At the ML-r2SCAN+rVV10 with HSE06 band edges level, an I_Te center in RhGeTe3 (No. 148) (remark: further charges may be stable) shows a (+/0) donor level above the valence band of 0.55 eV.
According to ML-r2SCAN with HSE06 band edges, a F_Se center in indium(III) selenide (No. 12) (remark: further charges may be stable) has a (+/0) donor level above the valence band of 0.97 eV.
At the ML-HSE06 hybrid DFT level, a Cl_Se center in Ta2Ni3Se8 (No. 55) (remark: further charges may be stable) shows a (+/0) donor level above the valence band of 0.68 eV.
According to ML-r2SCAN with HSE06 band edges, a N_O center in Ba5Pt2O9 (No. 150) (remark: further charges may be stable) has a (+/0) donor level above the valence band of 0.43 eV.
According to ML-HSE06 hybrid DFT, an In_Cd center in Cd3O2S (No. 9) (remark: further charges may be stable) has a (+/0) donor level above the valence band of 1.08 eV.
At the ML-r2SCAN with HSE06 band edges level, a P_S center in ordered InGaTe1.5S1.5 (No. 29) (remark: further charges may be stable) shows a (+/0) donor level above the valence band of 0.37 eV.
At the ML-HSE06 hybrid DFT level, a Li_Mg center in magnesium fluoride (No. 136) (remark: further charges may be stable) shows a (+/0) donor level above the valence band of 0.28 eV.
At the ML-r2SCAN with HSE06 band edges level, a Si_Ga center in CuGaTeS (No. 9) (remark: further charges may be stable) shows a (+/0) donor level above the valence band of 1.52 eV.